Surrogate-model predictions

ML-estimated r2SCAN gives Pt_N–V_N pair in TiN (rock-salt) a hopping barrier for long-range diffusion of 3.71 eV.
ML-r2SCAN predicts that W on interstitial sites, q = 0 in zinc-blende CdTe has a migration barrier of 0.92 eV.
ML-estimated r2SCAN predicts that the +2 state of Cu_int in SiO2 in P3221 (α-quartz) has a migration barrier of 0.13 eV.
surrogate HSE06 predicts that diffusing W interstitials with charge +2 in GeO2 in P42/mnm (rutile) has a kinetic barrier to long-range diffusion of 1.83 eV.